Surrogate-model predictions for materials that may not exist (not first-principles results):

With ML-HSE06, we obtain for Mg4HgZnSbAs3 (P-1) an estimated band gap of 0.75 eV.

With ML-HSE06, we obtain for BGaO₃ (P6₃cm) an estimated band gap of 5.84 eV.